These calculated values have been blurred a little, so none is exact

Within approximate HSE06, the V$_{O}$–N$_{O}$ complex in HfO$_2$ (hafnia) (No. 29) (remark: the host may rearrange around N_O–v_O(+7); N_O–v_O(+7) may not be converged; the host may rearrange around N_O(+7); N_O(+7) may not be converged; a level of N_O–v_O may be missing) is found to have a pair binding energy (Fermi level at the host's own trapped hole's level, positive if bound) of -1.08 eV.